Surrogate-model predictions

HfO2 in Pca21, Be_Hf-Y_Hf pair by ML-estimated HSE06 => pair binding energy at total charge +1 1.3 eV